{"compound": "LaMgSi2", "space_group": "I-42m", "method": "ML-r²SCAN", "plasma frequency [eV]": 2.6}
{"compound": "hexagonal Pt₂Pd₃La", "space_group": "#191", "method": "ML-r²SCAN", "plasma frequency [eV]": 4.5}
{"compound": "orthorhombic Ir₂Ag₇CaSb₂", "space_group": "#65", "method": "ML-r²SCAN", "plasma frequency [eV]": 4.1}
{"compound": "tetragonal Zn₄RuNi₅", "space_group": "#123", "method": "ML-r²SCAN", "plasma frequency [eV]": 4.8}
{"compound": "trigonal Rh₂In₂YCa₄Sr", "space_group": "#156", "method": "ML-r²SCAN", "plasma frequency [eV]": 2.8}
{"compound": "Sr2AgZn3Al4", "space_group": "P-4m2", "method": "ML-r²SCAN", "plasma frequency [eV]": 5.5}
{"compound": "MgRh2Bi", "space_group": "Fm-3m", "method": "ML-r²SCAN", "plasma frequency [eV]": 4.7}
{"compound": "orthorhombic Ag₃Pt₂Tb₂", "space_group": "#65", "method": "ML-r²SCAN", "plasma frequency [eV]": 4.4}